Calculated results with some random noise added

w-aluminum nitride, Zn-Zr pair (Zn$_{\mathrm{Al}}$–Zr$_{\mathrm{Al}}$)
functional: approximate hybrid DFT (HSE06)
transition level ε(0/-1) measured down from the CBM: 0.5 eV

sapphire (alumina), C-vacancy pair (C$_{\mathrm{Al}}$–V$_{\mathrm{Al}}$)
functional: approximate hybrid DFT (HSE06)
remark: C_Al–v_Al(-5) may not be converged; the host may rearrange around C_Al–v_Al(-7); C_Al–v_Al(-7) may not be converged
transition level ε(-5/-7) measured down from the CBM: 1.11 eV